{"compound": "crystalline Ir3AlC4 gate electrode on a-ZrO2", "method": "ML-r2SCAN", "remark": "a learned potential made the glass; this method failed a lab check", "effective work function [eV]": 4.3}
{"compound": "BaRh on amorphous Al2O3", "method": "ML-r2SCAN", "remark": "a learned potential made the glass; this method failed a lab check", "effective work function [eV]": 3.3}
{"compound": "MgPt gate electrode on a-ZrO2", "method": "ML-r2SCAN", "remark": "a learned potential made the glass; this method failed a lab check", "effective work function [eV]": 3.9}
{"compound": "Y3Mg on amorphous Al2O3", "method": "ML-r2SCAN", "remark": "a learned potential made the glass; this method failed a lab check", "effective work function [eV]": 3.4}
{"compound": "Tl3Bi gate electrode on a-SiO2", "method": "ML-r2SCAN", "remark": "a learned potential made the glass; this method failed a lab check", "effective work function [eV]": 3.7}
{"compound": "largely disordered AgRe gate electrode on a-Al2O3, interfacial oxygen 4.5 nm⁻²", "method": "ML-r2SCAN", "remark": "a learned potential made the glass; this method failed a lab check", "effective work function [eV]": 5.1}
{"compound": "crystalline VN on amorphous Al2O3 with 7 O/nm² between them", "method": "ML-r2SCAN", "remark": "a learned potential made the glass; this method failed a lab check", "effective work function [eV]": 5.7}
{"compound": "crystalline Re3Zn gate electrode on a-Al2O3, interfacial oxygen 2 nm⁻²", "method": "ML-r2SCAN", "remark": "a learned potential made the glass; this method failed a lab check", "effective work function [eV]": 4.7}
{"compound": "crystalline ReCd gate electrode on a-ZrO2", "method": "ML-r2SCAN", "remark": "a learned potential made the glass; this method failed a lab check", "effective work function [eV]": 3.9}
{"compound": "Ni3Ti on amorphous Al2O3", "method": "ML-r2SCAN", "remark": "a learned potential made the glass; this method failed a lab check", "effective work function [eV]": 4.2}
{"compound": "Y3Mg gate electrode on a-SiO2", "method": "ML-r2SCAN", "remark": "a learned potential made the glass; this method failed a lab check", "effective work function [eV]": 3.3}
{"compound": "LaSi on amorphous SiO2", "method": "ML-r2SCAN", "remark": "a learned potential made the glass; this method failed a lab check", "effective work function [eV]": 3.1}
{"compound": "largely disordered La gate electrode on a-ZrO2, interfacial oxygen 2 nm⁻²", "method": "ML-r2SCAN", "remark": "a learned potential made the glass; this method failed a lab check", "effective work function [eV]": 3.5}
{"compound": "largely disordered ScTa gate electrode on a-HfO2, interfacial oxygen 2 nm⁻²", "method": "ML-r2SCAN", "remark": "a learned potential made the glass; this method failed a lab check", "effective work function [eV]": 3.5}
{"compound": "crystalline Nb3VN4 gate electrode on a-SiO2", "method": "ML-r2SCAN", "remark": "a learned potential made the glass; this method failed a lab check", "effective work function [eV]": 3.7}
{"compound": "crystalline Tc on amorphous ZrO2", "method": "ML-r2SCAN", "remark": "a learned potential made the glass; this method failed a lab check", "effective work function [eV]": 4.2}
{"compound": "Ca3Ru gate electrode on a-Al2O3", "method": "ML-r2SCAN", "remark": "a learned potential made the glass; this method failed a lab check", "effective work function [eV]": 3.3}
{"compound": "crystalline W3HfC4 on amorphous HfO2", "method": "ML-r2SCAN", "remark": "a learned potential made the glass; this method failed a lab check", "effective work function [eV]": 4.0}
{"compound": "Pt3Ti gate electrode on a-HfSiO4", "method": "ML-r2SCAN", "remark": "a learned potential made the glass; this method failed a lab check", "effective work function [eV]": 4.9}
{"compound": "HfMg gate electrode on a-HfO2", "method": "ML-r2SCAN", "remark": "a learned potential made the glass; this method failed a lab check", "effective work function [eV]": 3.3}
{"compound": "crystalline Hf3AlC4 gate electrode on a-ZrO2", "method": "ML-r2SCAN", "remark": "a learned potential made the glass; this method failed a lab check", "effective work function [eV]": 3.7}
{"compound": "largely disordered ScSr on amorphous ZrO2", "method": "ML-r2SCAN", "remark": "a learned potential made the glass; this method failed a lab check", "effective work function [eV]": 3.5}
{"compound": "crystalline CaTaC2 gate electrode on a-Al2O3, interfacial oxygen 2 nm⁻²", "method": "ML-r2SCAN", "remark": "a learned potential made the glass; this method failed a lab check", "effective work function [eV]": 3.4}
{"compound": "W3Zr gate electrode on a-HfO2", "method": "ML-r2SCAN", "remark": "a learned potential made the glass; this method failed a lab check", "effective work function [eV]": 3.7}
{"compound": "crystalline TaC on amorphous HfSiO4", "method": "ML-r2SCAN", "remark": "a learned potential made the glass; this method failed a lab check", "effective work function [eV]": 4.2}
{"compound": "crystalline HfNbN2 gate electrode on a-ZrO2", "method": "ML-r2SCAN", "remark": "a learned potential made the glass; this method failed a lab check", "effective work function [eV]": 3.8}
{"compound": "Zn3Ge gate electrode on a-Al2O3", "method": "ML-r2SCAN", "remark": "a learned potential made the glass; this method failed a lab check", "effective work function [eV]": 3.9}
{"compound": "crystalline CrNb on amorphous HfSiO4 with 4.5 O/nm² between them", "method": "ML-r2SCAN", "remark": "a learned potential made the glass; this method failed a lab check", "effective work function [eV]": 4.3}
{"compound": "crystalline IrIn gate electrode on a-Al2O3", "method": "ML-r2SCAN", "remark": "a learned potential made the glass; this method failed a lab check", "effective work function [eV]": 4.5}
{"compound": "NiPd gate electrode on a-HfO2", "method": "ML-r2SCAN", "remark": "a learned potential made the glass; this method failed a lab check", "effective work function [eV]": 4.6}
{"compound": "CuZr gate electrode on a-Al2O3", "method": "ML-r2SCAN", "remark": "a learned potential made the glass; this method failed a lab check", "effective work function [eV]": 3.7}
{"compound": "largely disordered RuSr gate electrode on a-Al2O3, interfacial oxygen 2 nm⁻²", "method": "ML-r2SCAN", "remark": "a learned potential made the glass; this method failed a lab check", "effective work function [eV]": 3.1}